Estimates from a network trained on simulations (not first-principles results):

When amorphous Al65Si35 oxynitride with 21% N is calculated with ML-DFT (r2SCAN) (remark: a learned potential made the glass), the formation energy is -2.60 eV/atom.

When amorphous Se-Te-As-Si (23 at.% Te, 16 at.% As and 15 at.% Si, balance Se) is calculated with ML-r2SCAN+D3 (remark: a learned potential made the glass), the formation energy is -0.13 eV/atom.

We ran ML-DFT (r2SCAN) on amorphous GaAlON (24.2 at.% Ga, 16.8 at.% Al, 54.3 at.% O and 4.7 at.% N) (remark: a learned potential made the glass) and found that its formation energy is -2.46 eV/atom.

When amorphous Se-As-Sb (17 at.% As and 10 at.% Sb, balance Se) is calculated with ML-r2SCAN+D3 (remark: a learned potential made the glass), the formation energy is -0.01 eV/atom.

When amorphous As22Si7Te43Se28 is calculated with ML-r2SCAN+D3 (remark: a learned potential made the glass), the formation energy is 0.00 eV/atom.

When amorphous SiTiON (29.8 at.% Si, 6.5 at.% Ti, 45.9 at.% O and 17.8 at.% N) is calculated with ML-DFT (r2SCAN) (remark: a learned potential made the glass), the formation energy is -2.33 eV/atom.

We ran ML-r2SCAN+D3 on amorphous Te-Se-Si-Ge (29 at.% Se, 10 at.% Si and 8 at.% Ge, balance Te) (remark: a learned potential made the glass) and found that its formation energy is -0.05 eV/atom.

We ran ML-DFT (r2SCAN) on amorphous S90Y10 oxide (remark: a learned potential made the glass) and found that its formation energy is -2.16 eV/atom.

When amorphous Te-Sb (37 at.% Sb, balance Te) is calculated with ML-r2SCAN+D3 (remark: a learned potential made the glass), the formation energy is 0.00 eV/atom.

We ran ML-DFT (r2SCAN) on amorphous lanthanum aluminum silicon oxide (La0.56Al0.27Si0.17O1.585) (remark: a learned potential made the glass) and found that its formation energy is -3.45 eV/atom.

When amorphous aluminum strontium silicon oxide (Al0.5Sr0.33Si0.17O1.42) is calculated with ML-DFT (r2SCAN) (remark: a learned potential made the glass), the formation energy is -3.18 eV/atom.

When amorphous Al63Ta26Si11 oxide is calculated with ML-DFT (r2SCAN) (remark: a learned potential made the glass), the formation energy is -3.05 eV/atom.

When amorphous silicon yttrium aluminum oxide (Si0.43Y0.33Al0.24O1.715) is calculated with ML-DFT (r2SCAN) (remark: a learned potential made the glass), the formation energy is -3.27 eV/atom.

We ran ML-r2SCAN+D3 on amorphous S-Si-Ge (17 at.% Si and 13 at.% Ge, balance S) (remark: a learned potential made the glass) and found that its formation energy is -0.43 eV/atom.

When amorphous S-Bi-Ge (27 at.% Bi and 15 at.% Ge, balance S) is calculated with ML-r2SCAN+D3 (remark: a learned potential made the glass), the formation energy is -0.30 eV/atom.

We ran ML-DFT (r2SCAN) on amorphous LaON (42.3 at.% La, 46.2 at.% O and 11.5 at.% N) (remark: a learned potential made the glass) and found that its formation energy is -2.65 eV/atom.